1. Si-Al-B-O-N glass (cation ratio Si:Al:B = 60:25:15, N/(N+O) = 0.29): ML-DFT-r2SCAN (remark: a learned potential made the glass) static dielectric constant 5.83
2. AlSiPOx glass (Al:Si:P = 49:39:12): ML-DFT-r2SCAN (remark: a learned potential made the glass) static dielectric constant 5.32
3. amorphous Ge57Se26S17: ML-DFT-r2SCAN (remark: a learned potential made the glass) static dielectric constant 20.7
4. amorphous Ta71Hf16P13 oxide: ML-DFT-r2SCAN (remark: a learned potential made the glass) static dielectric constant 15.5
5. GaInZnSiOx glass (Ga:In:Zn:Si = 42:32:14:12): ML-DFT-r2SCAN (remark: a learned potential made the glass) static dielectric constant 12.1
6. tantalum titanium silicon oxide glass (Ti/(Ta+Ti+Si) = 0.08, Si/(Ta+Ti+Si) = 0.04): ML-DFT-r2SCAN (remark: a learned potential made the glass) static dielectric constant 18.6
7. Sb–Te–S glass (47 at.% Sb, 15 at.% Te and 38 at.% S): ML-DFT-r2SCAN (remark: a learned potential made the glass) static dielectric constant 30.6
8. In-Zn-Sn-O glass (cation ratio In:Zn:Sn = 54:33:13): ML-DFT-r2SCAN (remark: a learned potential made the glass) static dielectric constant 15.3
9. amorphous W69Ni25Ba6 oxide: ML-DFT-r2SCAN (remark: a learned potential made the glass) static dielectric constant 10.2
10. Ta–Te–Se glass (36 at.% Ta, 7 at.% Te and 57 at.% Se): ML-DFT-r2SCAN (remark: a learned potential made the glass) static dielectric constant 17.5
11. Hf-Y-Al-O-N glass (cation ratio Hf:Y:Al = 52:39:9, N/(N+O) = 0.25): ML-DFT-r2SCAN (remark: a learned potential made the glass) static dielectric constant 20.2
12. SiTaPOx glass (Si:Ta:P = 68:24:8): ML-DFT-r2SCAN (remark: a learned potential made the glass) static dielectric constant 5.91
13. amorphous Sn69Sb23Si8 oxide: ML-DFT-r2SCAN (remark: a learned potential made the glass) static dielectric constant 13.7
14. Sn-In-Zn-O glass (cation ratio Sn:In:Zn = 51:31:18): ML-DFT-r2SCAN (remark: a learned potential made the glass) static dielectric constant 15.2
15. Pb–In–Se glass (16 at.% Pb, 13 at.% In and 71 at.% Se): ML-DFT-r2SCAN (remark: a learned potential made the glass) static dielectric constant 21.1
16. amorphous B83Hf11La6 oxide: ML-DFT-r2SCAN (remark: a learned potential made the glass) static dielectric constant 6.02